Machine-learning estimates, not calculations

Pm-3m MgPd(110) on P63/mmc LiO(10-12) by ML-predicted r²SCAN+rVV10 (remark: this method failed a lab check: work of separation) => work of separation 3.64 J/m²
film of KHoS2(10-14) on sodium telluride (111) by ML-predicted r²SCAN+rVV10 => work of separation 0.46 J/m²